ML-r²SCAN+rVV10 with HSE06 band edges gives the NbIr(100)/ScAlN2(110) [wurtzite (10-10)] contact (remark: this method failed a lab check) an electron injection barrier of 1.6 eV. ML-r²SCAN+rVV10 with HSE06 band edges gives the WB2(0001)/Cs2TeCl6(111) contact (remark: this method failed a lab check) an electron injection barrier of 1.0 eV.